Estimates for ideal, clean interfaces

Mo<sub>2</sub>C(010) grown on Mo<sub>5</sub>Si<sub>3</sub>(110)
functional: ML-predicted r2SCAN+rVV10
separation work: 4.34 J m⁻²

P63/mmc Zr(0001) on P-3m1 Ni2In3(10-10)
functional: ML-predicted r2SCAN+rVV10
separation work: 3.32 J m⁻²

P-62m CaP(10-10) on R-3c InF3(01-12)
functional: ML-predicted r2SCAN+rVV10
separation work: 2.11 J m⁻²

SrSn(001) grown on Cu<sub>2</sub>CdGeS<sub>4</sub>(010)
functional: ML-predicted r2SCAN+rVV10
remark: this method failed a lab check: work of separation
separation work: 0.85 J m⁻²

Pnma Ni3B(001) on P63mc ZnO(10-10)
functional: ML-predicted r2SCAN+rVV10
remark: this method failed a lab check: work of separation
separation work: 2.85 J m⁻²

Pb(111) on B-ended HfB2(0001) (aluminium diboride structure)
functional: ML-predicted r2SCAN+rVV10
remark: this method has passed no lab check, and failed one on pairs that react
ideal work of separation (W<sub>sep</sub>): 2.17 J m⁻²

P21/c XeF3(10-1) on P-421m AgYTe2(101)
functional: ML-predicted r2SCAN+rVV10
separation work: 3.08 J m⁻²

PtAl(111) grown on NdZn(111)
functional: ML-predicted r2SCAN+rVV10
separation work: 3.31 J m⁻²